Estimated by a model fitted to DFT

[ML-estimated HSE06] monoclinic HfO2, nearest-neighbor pair of a Ta_Hf substitution and Mo at a Hf site (remark: shallow levels aren't counted): ε(0/-1) − E_V = 4.65 eV
[estimated r2SCAN] Sc2O3 (Ia-3), Pt in interstitial configuration, q = 0, bixbyite: migration enthalpy = 1.48 eV
[estimated HSE06] quartz-type GeO2, nitrogen on the oxygen site paired with scandium at a germanium site (remark: shallow levels aren't counted): E(-1/-2) − E_VBM = 4.66 eV
[ML-predicted HSE06] ZnS (F-43m), +2 state of Ti atom at an interstitial site, zinc-blende: migration enthalpy = 1.17 eV
[ML-predicted HSE06] diamond cubic Si, complex of Te at a Si site and a Mn_i interstitial: binding energy (positive if they attract) (Te_Si(+1) + Mn_i(+1) → Te_Si–Mn_i(+2)) = 0.26 eV
[ML-predicted HSE] C (Fd-3m), Be on C's site next to interstitial vanadium (V, which isn't a vacancy): E_bind (neutral pair from neutral constituents, positive = bound) = 7.45 eV
[estimated HSE06] wurtzite GaN, single C atom replacing Ga directly beside the Ga interstitial (remark: shallow levels aren't counted): thermodynamic +1/0 level above the valence band = 2.88 eV
[ML-estimated HSE06] hafnon, HfSiO4, F at a site normally held by O directly beside a single Ni interstitial: pair binding energy at total charge +2 = -0.27 eV
[ML-predicted HSE06] 4H-SiC, Zn-on-Si substitution paired with the F_C substitutional defect at nearest-neighbour distance: stabilization energy of the pair in F_C(+1) + Zn_Si(-2) → F_C–Zn_Si(-1) = 2.47 eV
[ML-estimated HSE06] α-quartz SiO2, F_i-Li_i complex (remark: shallow levels aren't counted): thermodynamic +1/0 level above the valence band = 0.77 eV
[ML-estimated HSE06] α-Al2O3, Na_Al-F_i pair (remark: shallow levels aren't counted): transition level above valence band (+1/0) = 0.7 eV
[estimated r2SCAN] zinc-blende CdTe, substitutional Sc on the Cd sublattice diffusing with a Cd vacancy with charge -1: energy barrier for diffusion (excluding formation) = 1.22 eV
[ML-predicted r2SCAN] ZrO2 (P42/nmc), chlorine hopping via vacancies, tetragonal, on O's site, paired with a vacancy of O, charge +1: rate-limiting migration barrier = 2.42 eV
[ML-predicted r2SCAN] SnO2 (P42/mnm), migration of interstitial Pt, rutile, charge 0: rate-limiting migration barrier = 0.88 eV
[ML-predicted HSE06] 2H-WSe2 (P63/mmc), O on the Se sublattice next to Ge on the W sublattice: complex binding energy for total charge -1 = 0.12 eV
[ML-HSE06] beta-Ga2O3 (C2/m), nearest-neighbor pair of Re at a Ga site and F replacing an O atom (remark: shallow levels aren't counted): E_C − ε(+2/+1) = 1.13 eV
[surrogate HSE06] zinc-blende AlAs (F-43m), Al vacancy beside substitutional S on the As sublattice: fixed-charge binding energy for S_As(+1) + v_Al(-3) → S_As–v_Al(-2) = 1.73 eV
[ML-predicted HSE06] cubic GaAs, tin replacing a gallium atom paired with strontium in place of one gallium atom: binding energy (positive if they attract) (Fermi level at the conduction band's bottom) = 0.27 eV
[surrogate HSE06] Si3N4 (P63/m), Fe interstitial, q = +3, β-phase: migration energy = 0.44 eV
[surrogate HSE06] wurtzite ZnO, Cu on Zn's site next to Ti on Zn's site: pair binding energy (Cu_Zn(0) + Ti_Zn(+2) → Cu_Zn–Ti_Zn(+2)) = 0.16 eV
[surrogate HSE06] CaF2 (Fm-3m), substitutional B on the Ca sublattice next to Sr on the Ca site: complex binding energy for total charge -3 = 0.42 eV
[ML-estimated HSE06] h-BN (P63/mmc), Ti_B-H_i pair (remark: shallow levels aren't counted): ε(+2/+1) referenced to the valence band edge = 1.42 eV
[estimated r2SCAN] AlN (P63mc), Te hopping via vacancies, wurtzite, on N's site, paired with a vacancy of N, charge 0: hopping barrier for long-range diffusion = 5.18 eV
[estimated HSE06] crystalline InGaZnO4, with Ga and Zn ordered in rows, Zr on Ga's site next to a vacancy of O: energy lowering upon pairing, Zr_Ga(+1) + v_O(+2) → Zr_Ga–v_O(+3) = -0.73 eV